Properties predicted by machine learning for real and hypothetical materials:

Task: estimate the ML-r²SCAN+U shifted to the HSE06 gap result for NiV2(PO4)3 [C2].
Answer: α_dir(589 nm) 2 per μm

Task: estimate the ML-r²SCAN shifted to the HSE06 gap result for rhombohedral ZnTiO₃ [R3̄c].
Answer: α_dir(589 nm) 0 per μm

Q: What does ML-r²SCAN+rVV10 shifted to the HSE06 gap give for monoclinic RbGeBr₂Cl [Cm]?
A: The α_dir(589 nm) is 7 per μm.

Task: estimate the ML-r²SCAN shifted to the HSE06 gap result for CeCdF6 [R-3].
Answer: α_dir(589 nm) 0 per μm

Q: What does ML-r²SCAN shifted to the HSE06 gap give for CdSe [Fm-3m]?
A: The α_dir(589 nm) is 3 per μm.

Q: What does ML-r²SCAN shifted to the HSE06 gap give for orthorhombic CoGeTe [Pbca]?
A: The α_dir(589 nm) is 46 per μm.

Q: What does ML-r²SCAN+rVV10 shifted to the HSE06 gap give for monoclinic Ag₂MnP₂S₆ [C2/c]?
A: The α_dir(589 nm) is 0 per μm.

Task: estimate the ML-r²SCAN+rVV10 shifted to the HSE06 gap result for C12H9F2N5OZn2 [C2/c].
Answer: α_dir(589 nm) 0 per μm

Q: What does ML-r²SCAN+rVV10 shifted to the HSE06 gap give for monoclinic MoSF₄ [P2₁/c]?
A: The α_dir(589 nm) is 0 per μm.

Task: estimate the ML-r²SCAN+rVV10 shifted to the HSE06 gap result for orthorhombic ZrOSBr₂ [Pmm2].
Answer: α_dir(589 nm) 0 per μm

Q: What does ML-r²SCAN+rVV10 shifted to the HSE06 gap give for orthorhombic MgIBrIn [Imm2]?
A: The α_dir(589 nm) is 2 per μm.

Task: estimate the ML-r²SCAN+U shifted to the HSE06 gap result for AcFePtO6 [P312].
Answer: α_dir(589 nm) 22 per μm

Task: estimate the ML-r²SCAN+rVV10 shifted to the HSE06 gap result for tetragonal AgHg₂AlSe₄ [I4̄2m].
Answer: α_dir(589 nm) 9 per μm

Q: What does ML-r²SCAN+U shifted to the HSE06 gap give for BaMgBiF7 [Pbam]?
A: The α_dir(589 nm) is 0 per μm.

Q: What does ML-r²SCAN+U shifted to the HSE06 gap give for triclinic Tl₂NiAsF₆ [P1̄]?
A: The α_dir(589 nm) is 0 per μm.

Q: What does ML-r²SCAN+rVV10 shifted to the HSE06 gap give for triclinic C₆H₆CdN₁₀O₂S [P1̄]?
A: The α_dir(589 nm) is 0 per μm.

Q: What does ML-r²SCAN shifted to the HSE06 gap give for MgAu2(SO4)4 [Fdd2]?
A: The α_dir(589 nm) is 0 per μm.

Task: estimate the ML-r²SCAN shifted to the HSE06 gap result for orthorhombic BaSnMnS₃ [Cmcm].
Answer: α_dir(589 nm) 0 per μm

Q: What does ML-r²SCAN+rVV10 shifted to the HSE06 gap give for triclinic C₄H₁₂O₁₄P₂Zn [P1̄]?
A: The α_dir(589 nm) is 0 per μm.

Task: estimate the ML-r²SCAN shifted to the HSE06 gap result for Na4Ca3CeS8 [R-3m].
Answer: α_dir(589 nm) 0 per μm

Q: What does ML-r²SCAN+rVV10 shifted to the HSE06 gap give for Ge9H16N2Se7S [P21]?
A: The α_dir(589 nm) is 0 per μm.

Q: What does ML-r²SCAN shifted to the HSE06 gap give for monoclinic La₃LiGeS₇ [P2₁]?
A: The α_dir(589 nm) is 0 per μm.

Task: estimate the ML-r²SCAN+rVV10 shifted to the HSE06 gap result for GaSeF [P3m1].
Answer: α_dir(589 nm) 0 per μm

Task: estimate the ML-r²SCAN shifted to the HSE06 gap result for triclinic Ba₄Cd₃Hg₂Ge₆Se₄ [P1̄].
Answer: α_dir(589 nm) 26 per μm

Q: What does ML-r²SCAN+U shifted to the HSE06 gap give for BaZrF6 [R-3]?
A: The α_dir(589 nm) is 0 per μm.

Task: estimate the ML-r²SCAN+rVV10 shifted to the HSE06 gap result for monoclinic Si₁₆H₆O₈Pb₂ [C2/m].
Answer: α_dir(589 nm) 0 per μm

Task: estimate the ML-r²SCAN shifted to the HSE06 gap result for cubic Ti₃Ni₃Sb₄ [I4̄3d].
Answer: α_dir(589 nm) 78 per μm

Q: What does ML-r²SCAN+U shifted to the HSE06 gap give for orthorhombic BaCoF₄ [Ama2]?
A: The α_dir(589 nm) is 0 per μm.

Task: estimate the ML-r²SCAN+rVV10 shifted to the HSE06 gap result for Ti2Ge5H5Se8F5 [P21/c].
Answer: α_dir(589 nm) 0 per μm

Q: What does ML-r²SCAN+rVV10 shifted to the HSE06 gap give for triclinic Sr₂ScSe₄ [P1̄]?
A: The α_dir(589 nm) is 0 per μm.

Task: estimate the ML-r²SCAN+rVV10 shifted to the HSE06 gap result for Ba4ZrAs4 [P42/nmc].
Answer: α_dir(589 nm) 15 per μm

Task: estimate the ML-r²SCAN shifted to the HSE06 gap result for triclinic Pu₃U₃PaAsO₂₀ [P1].
Answer: α_dir(589 nm) 0 per μm